Read every value below as a machine-learned estimate of what the stated method would give, not as a calculation or measurement. Some random noise has been added.

Our surrogate r2SCAN estimate of the segregation energy (negative when the best interface site is more stable than a site inside the semiconductor) for substitutional Ge at the junction of WB (relaxed from COD 9008954) and Si(110) (remark: an idealized interface) is -0.11 eV.
For the Pt interstitial located at the Ge(100)/Li boundary (remark: an idealized interface), the interface segregation energy (referenced to the dopant inside the semiconductor, negative if the best interface site attracts it) expected from surrogate r2SCAN is -2.1 eV.
Using surrogate r2SCAN, we find that the energy of segregation (dopant at the optimal interface site minus dopant in the semiconductor) for Mg substituting for Ge at the buried interface of TiSi (FeB type)-covered Ge(110) (remark: an idealized interface) is -1.5 eV.
Within the surrogate r2SCAN approximation, the segregation energy (best interface site versus semiconductor bulk, negative values favour pile-up) for an interstitial B atom where Sn (white tin) meets SiGe(100) (remark: an idealized interface) takes the value -1.9 eV.
[surrogate r2SCAN] The segregation energy (negative when the best interface site is more stable than a site inside the semiconductor) for the In-on-Ge substitution at the buried interface of Zr-covered Ge(111) (remark: an idealized interface) is about -1.25 eV.
Applied to an interstitial Mo atom at the Si(111) face beneath a layer of Lu (remark: an idealized interface), surrogate r2SCAN gives the dopant segregation energy as -3.5 eV.
In the surrogate r2SCAN description of substitutional P at the buried interface of V3Si-covered Si(110) (remark: an idealized interface), the segregation energy (negative when the best interface site is more stable than a site inside the semiconductor) is about -0.80 eV.
Note on an interstitial Co atom located at the Si(110)/ScGa3 boundary (remark: an idealized interface): interfacial segregation energy (energy at the preferred interface site, taking the semiconductor interior as zero) with surrogate r2SCAN is -2.3 eV.
Result for one vanadium atom in an interstitial position at the V2C (relaxed from COD 1533881)/Si(100) interface (remark: an idealized interface), surrogate r2SCAN level, segregation energy (final minus initial energy as the dopant leaves the semiconductor interior for the best interface site): -2.35 eV.
